crystal & space group & case & functional & remark & result \\
\hline
Re(0001) in contact with Ti-terminated PbTiO3(100) & - & - & ML-r2SCAN+rVV10 & this method failed a lab check & work of separation 1.9 J/m² \\
orthorhombic InS(100) grown on zinc-blende AgI(110), coincidence cell 2 & - & - & ML-r2SCAN+rVV10 & this method failed a lab check & work of separation 0.2 J/m² \\
Zr2Cr3Ge5O15 & P-1, no. 2 & - & ML-HSE06 & - & electronic permittivity 4.2 \\
NiTe2–single-layer MoSe2 interface & - & - & ML-r2SCAN+rVV10 with HSE06 band edges & this method failed a lab check & electron barrier 0.8 eV \\
SrTa8O14 & Pbam, no. 55 & pair of Ta_Sr and Sr_Ta antisite defects, charge: 0 & ML-r²SCAN & - & energy to exchange two nearby atoms 6.7 eV \\
Ga2AsN & P-4m2 & - & ML-r²SCAN & - & estimated band gap 0.0 eV \\
Sc2Se2S & C2/m, no. 12 & point defect Cd_i & an ML model of the study of a defect (r2SCAN, against HSE06's band edges) & further charges may be stable & defect's formation energy in mid-gap, under the growth that favours it -0.1 eV \\
chromous orthosilicate & P2_13, no. 198 & - & ML-r2SCAN+rVV10 & - & mean electron effective mass 10 electron masses \\
Rh2H3 & R-3c, no. 167 & pair of Rh_H and H_Rh antisite defects, charge: 0 & ML-r²SCAN & - & energy to exchange two nearby atoms 2.3 eV \\
Sb(0001) in contact with MgGa2O4(001) & - & - & ML-r2SCAN+rVV10 with HSE06 band edges & - & electron barrier 1.9 eV \\
K7TaAs4 & Pmn2_1, no. 31 & point defect Ta_i & ML-r2SCAN+rVV10 with HSE06 band edges & further charges may be stable & transition level above valence band (+1/0) 1.1 eV \\
amorphous Zr51Al44Mg5 oxide & - & - & ML-r2SCAN+rVV10 & a learned potential made the glass & density 4.5 g/cm³ \\
Sb2SiS6 & C2/c, no. 15 & - & ML-HSE06 & - & estimated band gap 2.4 eV \\
TaAl3/O-terminated diamond(001) metal-semiconductor junction & - & - & ML-r²SCAN & - & interface energy -3.6 J/m² \\
a-InGePSe (atomic ratio In:Ge:P:Se = 7:33:12:48) & - & - & ML-r2SCAN with HSE06's shift & a learned potential made the glass; this method failed a lab check & estimated Tauc gap 1.0 eV \\
Zn(10-10)–single-layer SnSe2 interface & - & - & ML-r2SCAN+rVV10 & - & unrelaxed work of separation 0.6 J/m² \\
Al alloyed with Ru (T = 450 K) & - & - & ML-r²SCAN & - & free energy of segregation to grain boundaries -0.5 eV \\
Mn2Ni2TeSe3 & P-4m2 & - & ML-r2SCAN+U+rVV10 & without LO-TO splitting & highest zone-center phonon frequency 258 cm⁻¹ \\
β-(Al0.75Ga0.25)2O3/β-(Al0.75In0.25)2O3 heterojunction (substrate: β-Ga2O3(001)) & - & - & an ML model of a dielectric-dependent hybrid + spin-orbit coupling & this method failed a lab check & hole barrier from the first layer into the second 0.0 eV \\
Fe(110) in contact with Sr-terminated SrHfO3(010) & - & - & ML-r2SCAN+rVV10 with HSE06 band edges & - & electron barrier 1.9 eV \\
a-NbGeSeS (atomic ratio Nb:Ge:Se:S = 25:26:26:23) & - & - & ML-r²SCAN & a learned potential made the glass & static dielectric constant 17 \\
a-SbTeSe (atomic ratio Sb:Te:Se = 16:41:43) & - & - & an ML model of a learned potential & - & density 5.4 g/cm³ \\
(0 0 1) thorium oxide surface & P4_2/mnm, no. 136 & - & an ML model of the study of adsorption in HSE06 (starting from r2SCAN's structures) & - & adsorption energy of OH by HSE06 1.7 eV \\
YCuTeS & P21/c & F on S's site & ML-r2SCAN with HSE06 band edges & further charges may be stable & transition level above valence band (+1/0) 1.1 eV \\
W(110) in contact with GaN(11−20) & - & - & ML-r2SCAN+rVV10 with HSE06 band edges & - & electron barrier 1.0 eV \\
tetragonal PrSF(001)/tetragonal InGaP2(100) [zincblende (110)] stack, coincidence cell 2 & - & - & ML-r2SCAN+rVV10 with HSE06 band edges & 4f levels left out & valence offset (film less substrate) -1.7 eV \\
Ca4MnSe5 & I-4, no. 82 & - & ML-r2SCAN+rVV10 & - & mean electron effective mass 0.8 electron masses \\
GaAl7N8 & Cm & N vacancy & ML-HSE06 & further charges may be stable & transition level above valence band (+1/0) 4.1 eV \\
La3PSe2 & C2/m, no. 12 & - & ML-r²SCAN & - & bulk modulus 74 GPa \\
VS3 & P21/c & S vacancy, in the growth that favours it most & ML-r2SCAN+rVV10 with HSE06 band edges & further charges may be stable & formation energy with Fermi level in mid gap 0.5 eV \\
ZrIr2 on Ge(001) & - & - & ML-r2SCAN with HSE06 band edges & this method failed a lab check & electron barrier 0.4 eV \\
a-Si22.1La13.5O64.4 & - & - & ML-r²SCAN & a learned potential made the glass & formation energy -3.2 eV/atom \\